Surrogate-model predictions for known or invented materials

We ran ML-r²SCAN on ScAgGa (P-62m, #189) and found that its ε2^inter(0.75 eV) is 30.0. When Ba5In5Ga (P-6m2) is calculated with ML-r²SCAN, the reflectance at the dip minimum is 48.9 %. We ran ML-r²SCAN on HfZr3Bi4 (R3) and found that its unscreened free-electron (Drude) plasma energy is 3.64 eV. We ran ML-rev-vdW-DF2 on Sb4TeSe3 (Imm2) and found that its net spin moment is 0.000 μB per atom. When Rb2Hf6N9 (P-31m, #162) is calculated with ML-r²SCAN, the ε2^inter(1 eV) is 1.17. When MnBiTe4 (C2/m) is calculated with ML-r2SCAN+rVV10, the rms band velocity at the Fermi level is 5.66 ×10⁵ m/s. We ran ML-r2SCAN+U on CaMg6Mn2O9 (Pmmn) (at 300 K) and found that its lattice heat diffusivity is 2.85 mm²/s. We ran ML-r2SCAN+rVV10 shifted to the HSE06 gap on Li2CeInSe4 (I-4, #82) and found that its direct absorption coefficient at 589 nm is 0.0 per μm. We ran ML-r2SCAN+rVV10 on Al2GeTe (I-42d, #122) and found that its ΔE(VB1–VB2) is 0.000 eV. We ran ML-r2SCAN+U+rVV10 on CaBr2 (P-3m1, #164) and found that its F_vib(200 K) is -10.6 meV atom⁻¹. When Sc2P (P63mc, #186) is calculated with ML-r²SCAN, the K is 88 GPa. When Cs3KF4 (Cmmm, #65) is calculated with ML-r2SCAN shifted to the HSE06 gap, the νd is 78.